Surrogate-model predictions

Compound  Functional  Remark  Result
I4/mcm TiSb₂(110) deposited on Cm ScAl₃N₄(010) [wurtzite (11-20)]  ML-r2SCAN+rVV10  this method failed a lab check: work of separation  ideal work of separation (W_sep) 1.31 J/m2
Pm3̄m YPt₃(110) deposited on R3̄c Al₂O₃(0001)  ML-r2SCAN+rVV10  this method failed a lab check: work of separation  ideal work of separation (W_sep) 2.33 J/m2
Fm3̄m YP(100) deposited on Fd3̄m HfW₂(100)  ML-r2SCAN+rVV10  -  ideal work of separation (W_sep) 2.55 J/m2
Fm3̄m GeTe(110) deposited on P4₂/mnm MgH₂(110)  ML-r2SCAN+rVV10  -  ideal work of separation (W_sep) 0.38 J/m2
I4/mcm Ir₃Si(001) deposited on I4/mmm BaO₂(110)  ML-r2SCAN+rVV10  this method failed a lab check: work of separation  ideal work of separation (W_sep) 1.13 J/m2
P6₃mc CdS(101̄0) deposited on R3̄m SrNiF₆(112̄0)  ML-r2SCAN+rVV10  -  ideal work of separation (W_sep) 0.63 J/m2
Fm3̄m LaTe(100) deposited on Cmce Ga(001)  ML-r2SCAN+rVV10  -  ideal work of separation (W_sep) 1.37 J/m2
I41/amd Mo2N(001) on P63/mmc AgAlO2(10-10)  ML-r2SCAN+rVV10  this method failed a lab check: work of separation  ideal work of separation (W_sep) 1.81 J/m2
P6₃/mmc Zr(101̄0) deposited on I4/mcm Hf₂Si(101)  ML-r2SCAN+rVV10  -  ideal work of separation (W_sep) 3.61 J/m2
P4/mmm BaNb₄O₆(001) deposited on I4/mmm In(110)  ML-r2SCAN+rVV10  -  ideal work of separation (W_sep) 0.83 J/m2
P2₁/c Ag₂SiS₃(001) deposited on I4̄2d ZnSnSb₂(100)  ML-r2SCAN+rVV10  -  ideal work of separation (W_sep) 0.49 J/m2
Pm3̄m Ba₃SnO(100) deposited on P6₃/mmc Mg(0001)  ML-r2SCAN+rVV10  -  ideal work of separation (W_sep) 1.02 J/m2
P4/nmm Ta₂Se(001) deposited on Fm3̄m Rb₂TeCl₆(100)  ML-r2SCAN+rVV10  this method failed a lab check: work of separation  ideal work of separation (W_sep) 0.19 J/m2
R3̄ Y₆WO₁₂(011̄2) deposited on P3̄m1 Pr₂O₃(0001)  ML-r2SCAN+rVV10  -  ideal work of separation (W_sep) 1.56 J/m2
P63/mmc Be(0001) on Pa-3 FeS2(100)  ML-r2SCAN+rVV10  this method failed a lab check: work of separation  ideal work of separation (W_sep) 1.33 J/m2
Fm3̄m Au(100) deposited on Cmcm ZrSi(010)  ML-r2SCAN+rVV10  -  ideal work of separation (W_sep) 2.86 J/m2
I4/mmm In(001) deposited on P4₂/m PdS(001)  ML-r2SCAN+rVV10  this method failed a lab check: work of separation  ideal work of separation (W_sep) 1.74 J/m2
Cmcm LaRh(010) deposited on Cmcm YGe₃(001)  ML-r2SCAN+rVV10  -  ideal work of separation (W_sep) 1.93 J/m2
I4/mmm In(110) on Fd-3m LaNi2(100)  ML-r2SCAN+rVV10  -  ideal work of separation (W_sep) 2.36 J/m2
I4/mcm CuAl₂(101) deposited on Fm3̄m Pt(100)  ML-r2SCAN+rVV10  -  ideal work of separation (W_sep) 4.9 J/m2
P21/m In6S7(001) on P3121 GeO2(10-11)  ML-r2SCAN+rVV10  -  ideal work of separation (W_sep) 0.89 J/m2
Sc(0001) on NiGe(210) (MnP structure)  ML-r2SCAN+rVV10  this method has passed no lab check, and failed one on pairs that react  separation work 3.19 J/m2
P6₃/mmc Ti₂GaN(0001) deposited on P4/mbm V₃B₂(110)  ML-r2SCAN+rVV10  -  ideal work of separation (W_sep) 5.63 J/m2
Fm3̄m CdF₂(111) deposited on F4̄3m ZnS(110)  ML-r2SCAN+rVV10  -  ideal work of separation (W_sep) 0.46 J/m2
C222₁ Y₃TaO₇(110) deposited on Cmc2₁ Rb₂S₃(110)  ML-r2SCAN+rVV10  -  ideal work of separation (W_sep) 0.87 J/m2
R-3m Ti8C5(01-12) on F-43m TbNiSb(110)  ML-r2SCAN+rVV10  this method failed a lab check: work of separation  ideal work of separation (W_sep) 2.34 J/m2
Hf(0001) on S-ended Ti2SC(0001) (211 MAX structure)  ML-r2SCAN+rVV10  this method has passed no lab check, and failed one on pairs that react  separation work 3.46 J/m2
I4/mcm Nb₅Si₃(100) deposited on I4/mcm CoSn₂(101)  ML-r2SCAN+rVV10  -  ideal work of separation (W_sep) 2.82 J/m2
R3̄m Ti₅Al₂C₃(0001) deposited on R3̄c Al₂O₃(0001)  ML-r2SCAN+rVV10  this method failed a lab check: work of separation  ideal work of separation (W_sep) 2.06 J/m2
P2₁3 CoSi(110) deposited on I4/mcm Ta₅Ge₃(110)  ML-r2SCAN+rVV10  -  ideal work of separation (W_sep) 3.84 J/m2
C2/m CuAl(112̄) deposited on P2₁/m Ta₂Se₃(101̄)  ML-r2SCAN+rVV10  -  ideal work of separation (W_sep) 0.9 J/m2
P6₃/mmc Hf₃Al₃C₅(0001) deposited on I4₁/amd LuPO₄(110)  ML-r2SCAN+rVV10  this method failed a lab check: work of separation  ideal work of separation (W_sep) 1.79 J/m2